Compound	Method	Remark	Result
Si$_{1-x}$Ge$_{x}$ (x = 0.6875)/ZnSe heterostructure, pseudomorphic on ZnS$_{0.3125}$Se$_{0.6875}$(001)	ML-HSE06 + spin-orbit coupling	this method failed a lab check	valence band step from ZnSe to Si$_{0.3125}$Ge$_{0.6875}$ 1.27 eV
GaAs$_{1-x}$Sb$_{x}$ (x = 0.75)/In$_{0.6875}$Al$_{0.25}$Ga$_{0.0625}$As$_{0.9375}$P$_{0.0625}$ heterostructure, pseudomorphic on GaP(110)	ML-HSE06 + spin-orbit coupling	this method failed a lab check	valence band step from In$_{0.6875}$Al$_{0.25}$Ga$_{0.0625}$As$_{0.9375}$P$_{0.0625}$ to GaAs$_{0.25}$Sb$_{0.75}$ 0.83 eV
Ge$_{1-x}$Sn$_{x}$ (x = 0.0625)/Si$_{1-x}$Ge$_{x}$ (x = 0.3125) heterostructure, pseudomorphic on GaAs(001)	ML-HSE06 + spin-orbit coupling	this method failed a lab check	valence band step from Si$_{0.6875}$Ge$_{0.3125}$ to Ge$_{0.9375}$Sn$_{0.0625}$ 0.59 eV
CdS$_{1-x}$Te$_{x}$ (x = 0.4375)/In$_{x}$Al$_{1-x}$Sb (x = 0.25) heterostructure, pseudomorphic on In$_{0.125}$Al$_{0.875}$Sb(001)	ML-HSE06 + spin-orbit coupling	this method failed a lab check	valence band step from In$_{0.25}$Al$_{0.75}$Sb to CdS$_{0.5625}$Te$_{0.4375}$ -0.88 eV
In0.875Al0.125As/GaAs0.1875Sb0.8125 on GaSb(001)	ML-HSE06 + spin-orbit coupling	this method failed a lab check	valence band step from GaAs$_{0.1875}$Sb$_{0.8125}$ to In$_{0.875}$Al$_{0.125}$As -0.56 eV
Al0.625Ga0.375As0.0625Sb0.9375/AlAs on GaSb(001)	ML-HSE06 + spin-orbit coupling	this method failed a lab check	valence band step from AlAs to Al$_{0.625}$Ga$_{0.375}$As$_{0.0625}$Sb$_{0.9375}$ 0.54 eV
GaAs$_{1-x}$P$_{x}$ (x = 0.875)/In$_{0.0625}$Ga$_{0.9375}$As$_{0.875}$Sb$_{0.125}$ heterostructure, pseudomorphic on GaAs(001)	ML-HSE06 + spin-orbit coupling	this method failed a lab check	valence band step from In$_{0.0625}$Ga$_{0.9375}$As$_{0.875}$Sb$_{0.125}$ to GaAs$_{0.125}$P$_{0.875}$ -0.48 eV
In0.5Ga0.5As/In0.625Al0.375As0.5625P0.4375 on In0.375Ga0.625As(001)	ML-HSE06 + spin-orbit coupling	this method failed a lab check	valence band step from In$_{0.625}$Al$_{0.375}$As$_{0.5625}$P$_{0.4375}$ to In$_{0.5}$Ga$_{0.5}$As 0.39 eV
MgSe$_{1-x}$Te$_{x}$ (x = 0.25)/ZnTe heterostructure, pseudomorphic on ZnTe(110)	ML-HSE06 + spin-orbit coupling	this method failed a lab check	valence band step from ZnTe to MgSe$_{0.75}$Te$_{0.25}$ -1.24 eV
In$_{0.0625}$Al$_{0.4375}$Ga$_{0.5}$P/GaAs$_{1-x}$P$_{x}$ (x = 0.625) heterostructure, pseudomorphic on GaAs(001)	ML-HSE06 + spin-orbit coupling	this method failed a lab check	valence band step from GaAs$_{0.375}$P$_{0.625}$ to In$_{0.0625}$Al$_{0.4375}$Ga$_{0.5}$P -0.40 eV
CdS/Zn$_{0.875}$Cd$_{0.125}$S$_{0.75}$Te$_{0.25}$ heterostructure, pseudomorphic on In$_{0.3125}$Al$_{0.6875}$P(001)	ML-HSE06 + spin-orbit coupling	this method failed a lab check	valence band step from Zn$_{0.875}$Cd$_{0.125}$S$_{0.75}$Te$_{0.25}$ to CdS -0.73 eV
Si0.9375Ge0.03125Sn0.03125/Si0.40625Ge0.59375 on Si0.25Ge0.75(001)	ML-HSE06 + spin-orbit coupling	this method failed a lab check	valence band step from Si$_{0.40625}$Ge$_{0.59375}$ to Si$_{0.9375}$Ge$_{0.03125}$Sn$_{0.03125}$ -0.24 eV
In$_{0.3125}$Ga$_{0.6875}$As$_{0.0625}$P$_{0.9375}$/In$_{x}$Ga$_{1-x}$As (x = 0.875) heterostructure, pseudomorphic on In$_{0.9375}$Ga$_{0.0625}$P(001)	ML-HSE06 + spin-orbit coupling	this method failed a lab check	valence band step from In$_{0.875}$Ga$_{0.125}$As to In$_{0.3125}$Ga$_{0.6875}$As$_{0.0625}$P$_{0.9375}$ -0.31 eV
Zn$_{x}$Cd$_{1-x}$Te (x = 0.625)/In$_{0.6875}$Al$_{0.3125}$As$_{0.375}$Sb$_{0.625}$ heterostructure, pseudomorphic on InAs$_{0.875}$P$_{0.125}$(001)	ML-HSE06 + spin-orbit coupling	this method failed a lab check	valence band step from In$_{0.6875}$Al$_{0.3125}$As$_{0.375}$Sb$_{0.625}$ to Zn$_{0.625}$Cd$_{0.375}$Te -0.44 eV
InAs/ZnS heterostructure, pseudomorphic on GaAs(001)	ML-HSE06 + spin-orbit coupling	this method failed a lab check	valence band step from ZnS to InAs 1.61 eV
In$_{0.25}$Al$_{0.75}$As$_{0.75}$Sb$_{0.25}$/In$_{0.1875}$Ga$_{0.8125}$As$_{0.625}$P$_{0.375}$ heterostructure, pseudomorphic on InP(001)	ML-HSE06 + spin-orbit coupling	this method failed a lab check	valence band step from In$_{0.1875}$Ga$_{0.8125}$As$_{0.625}$P$_{0.375}$ to In$_{0.25}$Al$_{0.75}$As$_{0.75}$Sb$_{0.25}$ -0.13 eV